# Neural-network predictions for materials that may not exist

With ML-r²SCAN, we obtain for LuIrO<sub>4</sub> (P2/c, No. 13) (at 300 K) a median speed (heat carriers) of 2.39 km/s.

Calculations on In<sub>2</sub>Au<sub>2</sub>BiAs (P-6m2, No. 187) with ML-r²SCAN yield a hydrostatic bulk modulus of 68 GPa.

With ML-r²SCAN, we obtain for Ca<sub>3</sub>AlIn<sub>2</sub>Si<sub>9</sub>Au<sub>3</sub> (P2, No. 3) a permittivity at 633 nm (ε1) of 11.5.

With ML-r²SCAN, we obtain for Sn<sub>4</sub>CZn<sub>5</sub> (C2, No. 5) a net magnetic moment of 0.000 μB/atom.